Predictions of a model fitted to DFT for materials that may not exist (not simulated directly)

| formula | symmetry | system | method | remark | result |
|---|---|---|---|---|---|
| MnF₂(100)/Cu₂CdGeTe₄(110) stack | - | - | ML-r2SCAN+rVV10 | this method failed a lab check | ideal work of separation 0.4 J/m² |
| CuGaTeSe | P-1 | - | ML-r2SCAN+rVV10 | - | conduction-band effective mass 0.11 mₑ |
| Y₂BiO₂(101)/ZrSe₂(0001) stack | - | - | ML-r2SCAN+rVV10 | this method failed a lab check | ideal work of separation 0.9 J/m² |
| PtZn/CdS(0001) | - | - | ML-r2SCAN with HSE06 band edges | this method failed a lab check | E_c − E_F at the interface 0.3 eV |
| a-La–Ge–Se–S (4 at.% La, 12 at.% Ge, 22 at.% Se and 62 at.% S) | - | - | ML-r2SCAN with HSE06's shift | a learned potential made the glass; this method failed a lab check | estimated Tauc optical gap 2.1 eV |
| Ra₃CaMn₂FeO₁₀ | I4mm | - | ML-r2SCAN+U | - | plasma frequency ω_p 1.5 eV |
| TaN(100)/monolayer phosphorene junction | - | - | ML-r2SCAN+rVV10 with HSE06 band edges | this method failed a lab check | E_c − E_F at the interface 0.4 eV |
| LaAlGe | Cmcm | (1 3 0) surface | ML-r2SCAN | - | surface energy 0.9 J/m² |
| Ba₂InGe | P2₁/m | - | ML-r2SCAN | - | conduction-band effective mass 0.6 mₑ |
| TiTeSe | P3m1 | (11-20) surface | an ML model of the study of adsorption in HSE06 (starting from r2SCAN's structures) | - | E_ad of O using HSE06 0.2 eV |
| HfW₁₇Se₃₆ | P-6m2 | - | ML-HSE06 | - | estimated VBM–CBM gap 0.3 eV |
| Ba₂Ge | Pnma | antimony replacing germanium (SbGe) | ML-r2SCAN with HSE06 band edges | further charges may be stable | ε(+1/0) − E_v 0.3 eV |